Machine-learning estimates, not calculations

## V6Si5(110) (Ibam) on a Ho2O2Se(01-11) (P-3m1) substrate
ML-predicted r2SCAN+rVV10 results
remark: this method failed a lab check: work of separation
work per unit area to separate the interface into two free surfaces: 1.57 J/m2